Properties predicted by machine learning for real and hypothetical materials (not simulated directly)

tetragonal Cr1 In1 Pd8 Rh18 Ta4 [No. 123] | ML-r2SCAN meta-GGA | predicted E_gap with SO coupling 0.00 eV
rhombohedral Al4 As4 Se1 Zn1 [No. 160] | ML-r2SCAN meta-GGA | magnitude of d_h 0.26 pC/N
non-crystalline Ge9As16Se75 | ML-r2SCAN+rVV10 (remark: a learned potential made the glass) | ⟨CN⟩ 2.3
tetragonal Na4 Rh5 Ta1 [No. 123] | ML-r2SCAN meta-GGA | wavelength of the reflectance dip 455 nm